Calculated results with some random noise added

According to approximate r2SCAN, the interstitial In atom, q = +3 in YOF in R-3m (rhombohedral) (remark: r2SCAN's barrier changed by +0.36 eV from the smaller supercell to the larger, so it may not be converged in the cell's size; In r2SCAN the search met a form with two or more host atoms on other elements' sites, 3.2 eV under the path's top; The lowest form's or the saddle's largest moves, in the smaller cell and then in HSE06, add up to over 0.8 Å, so HSE06's value is less sure) has a kinetic barrier to long-range diffusion (within the (0 0 1) plane) of 3.43 eV. According to approximate r2SCAN, the C_O–V_O complex in the -2 charge state in quartz-type GeO2 has a diffusion barrier (along [0 0 1]) of 3.18 eV. According to approximate r2SCAN, Sn migration by the interstitial mechanism in AlN in P63mc (wurtzite, charge +4) (remark: r2SCAN's barrier changed by -0.40 eV from the smaller supercell to the larger, so it may not be converged in the cell's size; In r2SCAN a form with the displaced host atom further from the guest, or the host further rearranged, lies up to 0.5 eV below the lowest compact form) has a kinetic barrier to long-range diffusion (within the (0 0 1) plane) of 2.44 eV.